Within ML-r²SCAN with HSE06 band edges, As_Ge in orthorhombic Mg2GeS4 (space group Pnma) (optimal growth conditions for forming the defect) (remark: further charges may be stable) is found to have a formation energy with Fermi level in mid gap of 0.9 eV.
Within ML-r²SCAN+rVV10 with HSE06 band edges, F_Se in tetragonal silver indium selenide (space group I-42d) (optimal growth conditions for forming the defect) (remark: further charges may be stable) is found to have a formation energy with Fermi level in mid gap of 1.1 eV.
Within an ML model of the study of a defect (r²SCAN+rVV10, against HSE06's band edges), Ge_As in monoclinic As8S9 (space group P2/c) (remark: further charges may be stable) is found to have a defect's formation energy in mid-gap, under the growth that favours it of 0.9 eV.
Within ML-r²SCAN with HSE06 band edges, N_O in tetragonal ruthenium dioxide (space group I41/a) (optimal growth conditions for forming the defect) (remark: further charges may be stable) is found to have a formation energy with Fermi level in mid gap of 2.5 eV.
Fe_Si in tetragonal Ga2SiSe (space group I-42d) (optimal growth conditions for forming the defect) was studied in ML-r²SCAN with HSE06 band edges (remark: further charges may be stable), where its formation energy with Fermi level in mid gap equals 1.9 eV.
C_O in ordered inverse spinel magnesium gallate (space group P4122) (optimal growth conditions for forming the defect) was studied in ML-r²SCAN with HSE06 band edges (remark: further charges may be stable), where its formation energy with Fermi level in mid gap equals 4.6 eV.
Cs vacancy in CsTm2Cu3Se5 (space group Cmcm) (in the growth that favours it most) was studied in ML-r²SCAN+rVV10 with HSE06 band edges (remark: further charges may be stable), where its formation energy with Fermi level in mid gap equals -0.1 eV.
Within ML-r²SCAN with HSE06 band edges, V_B in vaterite-type thulium borate (space group C2/c) (optimal growth conditions for forming the defect) (remark: further charges may be stable) is found to have a formation energy with Fermi level in mid gap of 0.9 eV.
Within ML-r²SCAN with HSE06 band edges, Y_La in triclinic La3Y5O12 (space group P1) (optimal growth conditions for forming the defect) (remark: further charges may be stable) is found to have a formation energy with Fermi level in mid gap of 0.0 eV.
Ru_Cd in orthorhombic CdZnS2 (space group Pna21) (optimal growth conditions for forming the defect) was studied in ML-r²SCAN with HSE06 band edges (remark: further charges may be stable), where its formation energy with Fermi level in mid gap equals 1.9 eV.
V_As in tetragonal Al2AsP (space group P-4m2) (optimal growth conditions for forming the defect) was studied in ML-r²SCAN with HSE06 band edges (remark: further charges may be stable), where its formation energy with Fermi level in mid gap equals 2.7 eV.
La_Ca in orthorhombic Ca2Bi2O2S3 (space group Immm) (optimal growth conditions for forming the defect) was studied in ML-r²SCAN with HSE06 band edges (remark: further charges may be stable), where its formation energy with Fermi level in mid gap equals 0.2 eV.